Output of a DFT surrogate for real and hypothetical materials (not first-principles results):

| Formula | Space group | System | Theory | Remark | Result |
|---|---|---|---|---|---|
| ZrMoSe2 | P63/mmc | - | ML-r2SCAN meta-GGA | - | bulk modulus B 122 GPa |
| trigonal CaCd2P2(0001) covered by monoclinic MgV2O6(10-1) | - | - | ML-r²SCAN+rVV10 | this method failed a lab check | interface separation energy 0.49 J m⁻² |
| melt-quenched amorphous hafnium barium titanium oxide (Ba/(Hf+Ba+Ti) = 0.2, Ti/(Hf+Ba+Ti) = 0.18) | - | - | ML-r²SCAN with HSE06's shift | a learned potential made the glass; this method failed a lab check | estimated Tauc optical gap 4.57 eV |
| Li4NiRhO6 | C2 | - | ML-r²SCAN+U | - | formation enthalpy -1.60 eV/atom |
| BaRu4As12 | Im-3 | (310) surface | ML-r2SCAN meta-GGA | - | ΔE_F* (r2SCAN) -1.04 eV |
| BaGeSi3O9 | P-6c2 | Fe_Ge center | ML-r²SCAN with HSE06 band edges | further charges may be stable | (0/-) charge transition level above the VBM 2.30 eV |
| Cu(001) on TiSi(001) | - | - | ML-r²SCAN+rVV10 | this method failed a lab check | work of interfacial separation per unit area 3.08 J m⁻² |
| K3RbTaNb3O12 | P4/mmm | calculated at 300 K | ML-r2SCAN meta-GGA | - | k_L (no isotope scattering) 4.1 W/mK |
| amorphous Zr62Te22Se16 | - | - | ML-r²SCAN with HSE06's shift | a learned potential made the glass; this method failed a lab check | estimated Tauc optical gap 2.51 eV |
| Ca2AlGa3Te8 | R-3 | (01-12) surface | ML-r2SCAN meta-GGA | - | VBM depth below vacuum 5.50 eV |
| indium orthotantalate (InTaO4) | P2/c | N_O center | ML-HSE06 hybrid DFT | further charges may be stable | (0/-) charge transition level above the VBM 2.29 eV |
| Pt4CuAg3 | P2/m | (110) surface | ML-r²SCAN+rVV10 | - | E_vac − E_F 5.06 eV |
| Ta2Cu2Be15 | P31m | - | ML-r2SCAN meta-GGA | - | plasma frequency ω_p 3.13 eV |
| Bi2PdHfSe6 | P-1 | - | ML-r²SCAN+rVV10 | - | formation enthalpy -0.68 eV/atom |
| Ca5Ir2Zr2 | Cmce | - | ML-r2SCAN meta-GGA | - | estimated energy band gap 0.00 eV |
| Tl on AlGaN2(0001) | - | - | ML-r²SCAN with HSE06 band edges | this method failed a lab check | n-type barrier height 1.19 eV |